ML-r²SCAN predicts that FeYSi4 [Pbam, #55] has a cohesive energy of 4.99 eV atom⁻¹. ML-r²SCAN predicts that SrSc4In5 [P4/mmm] has a cohesive energy of 3.47 eV atom⁻¹. ML-r²SCAN gives Ca4ZnCu3 [P4/mmm] a cohesive energy of 2.74 eV atom⁻¹. ML-r²SCAN predicts that Sn2FeTa [Cmcm, #63] has a cohesive energy of 4.59 eV atom⁻¹. ML-r²SCAN gives huntite-type GdAl3B4O12 a cohesive energy of 6.77 eV atom⁻¹. ML-r²SCAN predicts that Y8Ag7Ba16LiO32 [I4/mmm, #139] has a cohesive energy of 5.50 eV atom⁻¹. ML-r²SCAN gives Rh4Co4Ca3 [I-43m, #217] a cohesive energy of 4.42 eV atom⁻¹. ML-r²SCAN gives Ca2TaO3 [R-3] a cohesive energy of 6.25 eV atom⁻¹. ML-r²SCAN gives Pb35Mn3ZrNa21 [I4/mmm, #139] a cohesive energy of 2.43 eV atom⁻¹. ML-r2SCAN+rVV10 predicts that Cd6HgS7HCl [Pm, #6] has a cohesive energy of 2.75 eV atom⁻¹. ML-r2SCAN+rVV10 gives Rh2InTe [P21/c] a cohesive energy of 4.63 eV atom⁻¹. ML-r2SCAN+rVV10 predicts that Mg8PtGa4S3 [R-3m] has a cohesive energy of 3.42 eV atom⁻¹. ML-r²SCAN gives AuSr2N3 [Fmmm, #69] a cohesive energy of 4.11 eV atom⁻¹. ML-r2SCAN+rVV10 predicts that Bi2GaY2 [Cmc21, #36] has a cohesive energy of 4.10 eV atom⁻¹. ML-r²SCAN predicts that Rh2PdAgV2 [F-43m, #216] has a cohesive energy of 4.69 eV atom⁻¹. ML-r²SCAN gives Y2Ni5Si3 [Ibam] a cohesive energy of 5.28 eV atom⁻¹.